non-crystalline Ge25P34Te41 / ML-r²SCAN+rVV10 (remark: a learned potential made the glass) / formation energy per atom: 0.12 eV atom⁻¹
non-crystalline (SiO2)0.611(CaO)0.352(La2O3)0.036 / ML-r²SCAN+rVV10 (remark: a learned potential made the glass) / formation energy per atom: -3.20 eV atom⁻¹
non-crystalline Al0.42Hf0.35Si0.17La0.06O1.438N0.215 / ML-r²SCAN+rVV10 (remark: a learned potential made the glass) / formation energy per atom: -3.11 eV atom⁻¹
non-crystalline Ge0.86Al0.14O1.707N0.148 / ML-r²SCAN+rVV10 (remark: a learned potential made the glass) / formation energy per atom: -1.76 eV atom⁻¹
non-crystalline Si0.87Sr0.13O1.247N0.416 / ML-r²SCAN+rVV10 (remark: a learned potential made the glass) / formation energy per atom: -2.49 eV atom⁻¹
non-crystalline (Al2O3)0.527(SiO2)0.45(B2O3)0.023 / ML-r²SCAN+rVV10 (remark: a learned potential made the glass) / formation energy per atom: -3.09 eV atom⁻¹
non-crystalline Nb8Te63Se29 / ML-r²SCAN+rVV10 (remark: a learned potential made the glass) / formation energy per atom: -0.01 eV atom⁻¹
amorphous AlYON (31 at.% Al, 12.7 at.% Y, 37.7 at.% O and 18.6 at.% N) / ML-r²SCAN+rVV10 (remark: a learned potential made the glass) / formation energy per atom: -2.72 eV atom⁻¹
non-crystalline Co18Si16O7H59 (2.318 g/cc) / ML-r²SCAN+rVV10 (remark: a learned potential made the glass) / formation energy per atom: -0.15 eV atom⁻¹
non-crystalline (SiO2)0.591(GeO2)0.183(MgO)0.151(Y2O3)0.075 / ML-r²SCAN+rVV10 (remark: a learned potential made the glass) / formation energy per atom: -2.86 eV atom⁻¹
a-Fe74B22P4 / ML-r2SCAN meta-GGA (remark: a learned potential made the glass) / formation energy per atom: -0.02 eV atom⁻¹
non-crystalline (Al2O3)0.471(TeO2)0.529 / ML-r²SCAN+rVV10 (remark: a learned potential made the glass) / formation energy per atom: -2.35 eV atom⁻¹
amorphous H90Ti10 / ML-r2SCAN meta-GGA (remark: a learned potential made the glass) / formation energy per atom: -0.51 eV atom⁻¹
non-crystalline (In2O3)0.429(WO3)0.357(TeO2)0.157(SnO2)0.057 / ML-r²SCAN+rVV10 (remark: a learned potential made the glass) / formation energy per atom: -1.90 eV atom⁻¹
amorphous HfMgZrON (21.5 at.% Hf, 15.7 at.% Mg, 4.1 at.% Zr, 41.6 at.% O and 17 at.% N) / ML-r²SCAN+rVV10 (remark: a learned potential made the glass) / formation energy per atom: -2.86 eV atom⁻¹
amorphous Co78Al22 oxide / ML-r²SCAN+rVV10 (remark: a learned potential made the glass) / formation energy per atom: -1.99 eV atom⁻¹